Machine-learning estimates, not calculations

Sulfur substituting for oxygen paired with a vacancy on the beryllium sublattice in wurtzite beryllium oxide [P63mc] was studied in ML-HSE06, where its association energy (neutral pair from neutral constituents, isolated defects minus complex) equals 4.49 eV. Within ML-predicted HSE06, titanium substituting for boron paired with a nickel interstitial defect in boron nitride [F-43m] (remark: shallow levels aren't counted) is found to have a (1+/0) level's depth below the conduction band minimum of 2.21 eV. Within surrogate HSE06, lanthanum substituting for indium paired with molybdenum substituting for indium in bixbyite indium(III) oxide (remark: shallow levels aren't counted) is found to have a (3+/2+) level relative to the valence band maximum of 1.64 eV. Interstitial hafnium (Hf(i)) diffusion in indium gallium arsenide InGaAs2 [P-4m2] (ordered zinc-blende, 4+ charge state) was studied in ML-estimated HSE06, where its migration barrier equals 1.76 eV.